Estimated by a model fitted to DFT

Q: What does ML-estimated r2SCAN+rVV10 give for Pt(001) on HfSi2(111) (C49 structure) (remark: this method has passed no lab check, and failed one on pairs that react)?
A: The separation work is 4.69 J m-2.

Q: What does ML-estimated r2SCAN+rVV10 give for triclinic HfZrO4(110) [baddeleyite (110)] on a tetragonal BaHI(001) substrate?
A: The ideal work of separation (W_sep) is 0.32 J m-2.

Task: estimate the ML-estimated r2SCAN+rVV10 result for tetragonal Ti3Ge(101) on a monoclinic MoO2(100) substrate.
Answer: ideal work of separation (W_sep) 3.29 J m-2

Q: What does ML-estimated r2SCAN+rVV10 give for Im-3m W(110) on P213 PtAl(110)?
A: The ideal work of separation (W_sep) is 4.01 J m-2.

Task: estimate the ML-estimated r2SCAN+rVV10 result for Pm-3m TmAu(110) on Pmmn Ag3Sn(001).
Answer: ideal work of separation (W_sep) 2.14 J m-2

Q: What does ML-estimated r2SCAN+rVV10 give for monoclinic MoO2(10-1) on an orthorhombic Y3Ge4(001) substrate?
A: The ideal work of separation (W_sep) is 1.7 J m-2.

Q: What does ML-estimated r2SCAN+rVV10 give for Sr(111) on top of tugarinovite-type MoO2(100) (remark: this method has passed no lab check, and failed one on pairs that react)?
A: The separation work is 2.13 J m-2.

Task: estimate the ML-estimated r2SCAN+rVV10 result for hexagonal LaCu2(10-11) on a cubic ZrOS(110) substrate (remark: this method failed a lab check: work of separation).
Answer: ideal work of separation (W_sep) 1.52 J m-2

Task: estimate the ML-estimated r2SCAN+rVV10 result for cubic Yb(111) on a cubic TiRu(100) substrate.
Answer: ideal work of separation (W_sep) 3.02 J m-2

Q: What does ML-estimated r2SCAN+rVV10 give for Ir(111) on top of molybdite-type MoO3(100) (remark: this method failed a lab check: a work of adhesion's change between two substrates)?
A: The separation work is 1 J m-2.

Task: estimate the ML-estimated r2SCAN+rVV10 result for orthorhombic GeS(100) on a tetragonal HgI2(001) substrate.
Answer: ideal work of separation (W_sep) 0.27 J m-2

Task: estimate the ML-estimated r2SCAN+rVV10 result for cubic Mo3Ge(100) on a rhombohedral Sb2TeSe2(0001) substrate (remark: this method failed a lab check: work of separation).
Answer: ideal work of separation (W_sep) 2.27 J m-2